Estimates for ideal, clean interfaces

At the ML-estimated r²SCAN+rVV10 level, a Cmcm Pd₃S(111)/I4₁md NbP(103) junction shows a work of separation (WoS) of 3.11 J/m2.
At the ML-estimated r²SCAN+rVV10 level, P63/mcm Mn5Ge3(10-10) on Cc Cu2SiS3(010) (remark: this method failed a lab check: work of separation) shows a work of separation (WoS) of 1.25 J/m2.
At the ML-estimated r²SCAN+rVV10 level, Pm-3m LaMg(100) on R-3m KErTe2(10-11) (remark: this method failed a lab check: work of separation) shows a work of separation (WoS) of 0.91 J/m2.
According to ML-estimated r²SCAN+rVV10, P42/mnm IrO2(110) on Pnma Ir2Si(001) has a work of separation (WoS) of 2.49 J/m2.
At the ML-estimated r²SCAN+rVV10 level, Ca(001) on VN(110) (rock salt structure) (remark: this method has passed no lab check, and failed one on pairs that react) shows an interfacial cleavage energy of 2.62 J/m2.
At the ML-estimated r²SCAN+rVV10 level, an I4/mmm Gd₂BiO₂(101)/I4/mmm In(101) junction shows a work of separation (WoS) of 0.7 J/m2.
According to ML-estimated r²SCAN+rVV10, Fm-3m Ag(111) on P42/nmc Nb4O5(201) has a work of separation (WoS) of 1.35 J/m2.
At the ML-estimated r²SCAN+rVV10 level, a P6/mmm ScB₂(112̄0)/Pca2₁ HfO₂(100) junction (remark: this method failed a lab check: work of separation) shows a work of separation (WoS) of 2 J/m2.
According to ML-estimated r²SCAN+rVV10, a Pnma CoB(110)/P6₃/mmc WB₂(101̄2) junction has a work of separation (WoS) of 4.26 J/m2.
At the ML-estimated r²SCAN+rVV10 level, a R3̄ MnTiO₃(011̄2)/Pnna BiTaO₄(010) junction shows a work of separation (WoS) of 1.2 J/m2.
According to ML-estimated r²SCAN+rVV10, the VSi₂(112̄1)–TiN(001) interface (remark: this method has passed no lab check, and failed one on pairs that react) has an interfacial cleavage energy of 1.95 J/m2.
According to ML-estimated r²SCAN+rVV10, a Fm3̄m NaCl(100)/I4₁/a SrWO₄(001) junction has a work of separation (WoS) of 0.61 J/m2.
According to ML-estimated r²SCAN+rVV10, P3121 IrGe4(10-10) on Pnma Pt3Ge2(001) has a work of separation (WoS) of 2.05 J/m2.
At the ML-estimated r²SCAN+rVV10 level, a P4/mcc NbTe₄(111)/Cmcm InI(001) junction (remark: this method failed a lab check: work of separation) shows a work of separation (WoS) of 0.33 J/m2.
At the ML-estimated r²SCAN+rVV10 level, P63/mmc ZrNi3(10-10) on P63/mmc Re(10-10) shows a work of separation (WoS) of 5.76 J/m2.
According to ML-estimated r²SCAN+rVV10, a Pnma YCuS₂(100)/P6̄2m SrP(101̄0) junction has a work of separation (WoS) of 0.99 J/m2.
At the ML-estimated r²SCAN+rVV10 level, a R3̄m B₁₃C₂(0001)/Fm3̄m CaS(100) junction (remark: this method failed a lab check: work of separation) shows a work of separation (WoS) of 0.93 J/m2.
At the ML-estimated r²SCAN+rVV10 level, a P4/mbm V₃B₂(100)/Fm3̄m Pd(100) junction shows a work of separation (WoS) of 5.09 J/m2.
At the ML-estimated r²SCAN+rVV10 level, a Fm3̄m Al(111)/P3̄m1 Sc₂C(101̄0) junction shows a work of separation (WoS) of 2.3 J/m2.
According to ML-estimated r²SCAN+rVV10, a Fm3̄m ErAs(100)/Fm3̄m Ir(100) junction has a work of separation (WoS) of 3.26 J/m2.
At the ML-estimated r²SCAN+rVV10 level, an I4/mmm NbGa₃(001)/I4̄2d CuInS₂(101) junction (remark: this method failed a lab check: work of separation) shows a work of separation (WoS) of 1.45 J/m2.
At the ML-estimated r²SCAN+rVV10 level, a Pnma Pt₃Ge₂(101)/Fm3̄m SrO(100) junction (remark: this method failed a lab check: work of separation) shows a work of separation (WoS) of 1.08 J/m2.
According to ML-estimated r²SCAN+rVV10, a Fm3̄m NbN(100)/P6₃/mmc Ti₂GaN(101̄1) junction has a work of separation (WoS) of 2.1 J/m2.
According to ML-estimated r²SCAN+rVV10, an Im3̄m Ta(110)/P4̄2₁c Pd₄Se(110) junction has a work of separation (WoS) of 5.02 J/m2.
At the ML-estimated r²SCAN+rVV10 level, R32 Ni3S2(10-11) on P42/mnm V8N(100) shows a work of separation (WoS) of 4.05 J/m2.
At the ML-estimated r²SCAN+rVV10 level, an I4/mcm W₅Si₃(101)/P6₃/mmc Co(101̄1) junction shows a work of separation (WoS) of 4.69 J/m2.
At the ML-estimated r²SCAN+rVV10 level, a Cmcm SrSn(010)/Fm3̄m Al(110) junction shows a work of separation (WoS) of 0.89 J/m2.
According to ML-estimated r²SCAN+rVV10, Pmmn CuTe(001) on I4/mmm Ba2ZrO4(001) (remark: this method failed a lab check: work of separation) has a work of separation (WoS) of 0.39 J/m2.
At the ML-estimated r²SCAN+rVV10 level, Pnma SrCaSn(001) on R-3c Fe2O3(0001) shows a work of separation (WoS) of 2.82 J/m2.
At the ML-estimated r²SCAN+rVV10 level, the CoSi(001)–Na(110) interface (remark: this method has passed no lab check, and failed one on pairs that react) shows an interfacial cleavage energy of 1.4 J/m2.
According to ML-estimated r²SCAN+rVV10, R-3m Bi2Te2Se(0001) on Fm-3m Ar(111) has a work of separation (WoS) of 0.15 J/m2.
According to ML-estimated r²SCAN+rVV10, a P3₁21 BeF₂(101̄1)/Fm3̄m RbI(110) junction has a work of separation (WoS) of 0.43 J/m2.